Formula, Functional, Remark, Unrelaxed work of separation [J/m²]
"crystalline Cr3Al on an a-HfO2 substrate, with 4.5 O/nm² at the interface", ML-r2SCAN, a learned potential made the glass, 2.74
V3Pt on amorphous HfO2, ML-r2SCAN, a learned potential made the glass, 3.18
"crystalline TiN on an a-HfSiO4 substrate, with 2 O/nm² at the interface", ML-r2SCAN, a learned potential made the glass, 2.12
"crystalline WAl on an a-ZrO2 substrate, with 4.5 O/nm² at the interface", ML-r2SCAN, a learned potential made the glass, 3.49
"crystalline HfTiC2 on an a-HfO2 substrate, with 2 O/nm² at the interface", ML-r2SCAN, a learned potential made the glass, 3.90
crystalline ScTaC2 on amorphous ZrO2, ML-r2SCAN, a learned potential made the glass, 2.23
AgTi on an a-SiO2 substrate, ML-r2SCAN, a learned potential made the glass, 0.68
"largely disordered CaW on an a-HfO2 substrate, with 4.5 O/nm² at the interface", ML-r2SCAN, a learned potential made the glass, 3.23
"LuSn on an a-ZrO2 substrate, with 7 O/nm² at the interface", ML-r2SCAN, a learned potential made the glass, 3.95
MoNi on an a-Al2O3 substrate, ML-r2SCAN, a learned potential made the glass, 1.79
ScPt on amorphous ZrO2, ML-r2SCAN, a learned potential made the glass, 3.34
Ag3Ba on an a-SiO2 substrate, ML-r2SCAN, a learned potential made the glass, 1.53
"Zr3In on an a-HfO2 substrate, with 2 O/nm² at the interface", ML-r2SCAN, a learned potential made the glass, 3.41
Mo3Si on an a-HfSiO4 substrate, ML-r2SCAN, a learned potential made the glass, 1.29
TaSc on an a-SiO2 substrate, ML-r2SCAN, a learned potential made the glass, 3.52
Ni3Cr on an a-SiO2 substrate, ML-r2SCAN, a learned potential made the glass, 0.82
La3Re on amorphous SiO2, ML-r2SCAN, a learned potential made the glass, 2.51
largely disordered HfPb on amorphous Al2O3, ML-r2SCAN, a learned potential made the glass, 1.49
Bi3Rh on an a-Al2O3 substrate, ML-r2SCAN, a learned potential made the glass, 0.15
Mo3Y on an a-Al2O3 substrate, ML-r2SCAN, a learned potential made the glass, 2.86
crystalline CrTa on an a-ZrO2 substrate, ML-r2SCAN, a learned potential made the glass, 3.71
InNb on an a-SiO2 substrate, ML-r2SCAN, a learned potential made the glass, 0.11
Pt3Cu on amorphous SiO2, ML-r2SCAN, a learned potential made the glass, 0.54
"crystalline AlCr on an a-Al2O3 substrate, with 2 O/nm² at the interface", ML-r2SCAN, a learned potential made the glass, 2.09